Estimates for ideal, clean interfaces

According to ML-predicted r2SCAN+rVV10, Pm-3m NbRh3(111) on Fm-3m LaTe(100) has a work of separation of 2.5 J/m².

At the ML-predicted r2SCAN+rVV10 level, SnSe(100) (Pnma) with a Ru(0001) (P6_3/mmc) overlayer (remark: this method failed a lab check: work of separation) shows a work of separation of 1.8 J/m².

According to ML-predicted r2SCAN+rVV10, Pm-3m ScPt3(100) on Fdd2 Sr3P4(100) (remark: this method failed a lab check: work of separation) has a work of separation of 3.4 J/m².

According to ML-predicted r2SCAN+rVV10, V3Ge(110) (Pm-3n) with a Nb(100) (Im-3m) overlayer has a work of separation of 5 J/m².

At the ML-predicted r2SCAN+rVV10 level, SiO2(10-10) (P3_221) with a HoAuSn(110) (F-43m) overlayer shows a work of separation of 2.7 J/m².

According to ML-predicted r2SCAN+rVV10, R-3m RbHoSe2(0001) on R-3m UO2F2(0001) has a work of separation of 0.4 J/m².

At the ML-predicted r2SCAN+rVV10 level, Fm-3m LaS(100) on I41md NbAs(001) shows a work of separation of 2.2 J/m².

According to ML-predicted r2SCAN+rVV10, TiAl(101) on Ca-ended CaSnO3(010) (orthorhombic perovskite structure) (remark: this method failed a lab check: a work of adhesion's change between two substrates) has a work of separation of 1.5 J/m².

At the ML-predicted r2SCAN+rVV10 level, the Ba(110)/V2O5(001) interface (remark: this method failed a lab check: a work of adhesion's change between two substrates) shows a work of separation of 2.8 J/m².

At the ML-predicted r2SCAN+rVV10 level, BaO2(001) (I4/mmm) with an YRh2(111) (Fd-3m) overlayer (remark: this method failed a lab check: work of separation) shows a work of separation of 3.6 J/m².

At the ML-predicted r2SCAN+rVV10 level, Fm-3m Cu(100) on Pmc21 AlGaN2(110) [wurtzite (10-10)] (remark: this method failed a lab check: work of separation) shows a work of separation of 2.1 J/m².

According to ML-predicted r2SCAN+rVV10, KBr(110) (Fm-3m) with a Sr2NBr(0001) (R-3m) overlayer has a work of separation of 0.5 J/m².

According to ML-predicted r2SCAN+rVV10, Si2N2O(010) (Cmc2_1) with a Ti3AlC(100) (Pm-3m) overlayer (remark: this method failed a lab check: work of separation) has a work of separation of 2.5 J/m².

According to ML-predicted r2SCAN+rVV10, BN(110) (F-43m) with a Cs2O(0001) (R-3m) overlayer has a work of separation of 0.7 J/m².

At the ML-predicted r2SCAN+rVV10 level, Ca2V2O7(101) (P-1) with a HfO2(100) (Pca2_1) overlayer shows a work of separation of 1.2 J/m².

According to ML-predicted r2SCAN+rVV10, Pnnm CrB4(001) on Fd-3m ZrW2(111) has a work of separation of 5.7 J/m².